# Output of a DFT surrogate for materials that may not exist (not calculations)

| Compound | Space group | System | Theory | Remark | Result |
|---|---|---|---|---|---|
| Li3 O6 Sb1 Sr2 | Fddd | interstitial oxygen (Oᵢ) | ML-HSE06 | further charges may be stable | transition level above valence band (+1/0) 0.92 eV |
| GaP/Al₀.₃₇₅Ga₀.₆₂₅As₀.₀₆₂₅P₀.₉₃₇₅, strained to GaAs₀.₃₇₅P₀.₆₂₅ (001) | - | - | ML-HSE06 + SOC | this method failed a lab check | hole barrier from the first layer into the second 0.21 eV |
| B2 O5 Ti1 | C2/m | - | ML-r2SCAN | - | formation energy -2.77 eV/atom |
| Ba2ZnMoO6 | Fm-3m | Co on Zn's site | ML-r²SCAN with HSE06 band edges | further charges may be stable | transition level above valence band (+1/0) 1.93 eV |
| Na4 Pb1 S6 Si2 | C2 | neutral sulfur monovacancy (V(S)), under sulfur-rich conditions | ML-r²SCAN+rVV10 | - | formation energy 2.99 eV |
| F8 Fr2 Ru1 | P3₁ | - | ML-HSE06 | - | predicted band gap 2.70 eV |
| Be1 Ca3 Te4 | P4̄3m | - | ML-DD-RSH-CAM with spin-orbit coupling | - | predicted band gap 3.62 eV |
| C₆H₁₀Br₂I₂CuN₈ | P2₁/c | - | ML-HSE06 | - | predicted band gap 2.54 eV |
| klebelsbergite (Sb₄O₄(SO₄)(OH)₂) | - | nitrogen substituting for oxygen (N(O)) | ML-r²SCAN with HSE06 band edges | further charges may be stable | transition level above valence band (0/-1) 0.91 eV |
| Ag2 Pa1 Se4 Tl1 | P2/m | - | ML-r²SCAN+rVV10 | - | hole mass 0.46 m_e |
| ordered ZnSe₀.₂₅S₀.₇₅ | P4̄3m | chlorine substituting for selenium (Cl(Se)) | ML-HSE06 | further charges may be stable | transition level above valence band (+1/0) 2.99 eV |
| Al1 Ge1 Mn1 | P4/nmm | Al/Ge site exchange, charge: 0 | ML-r2SCAN | - | energy to exchange two nearby atoms 0.64 eV |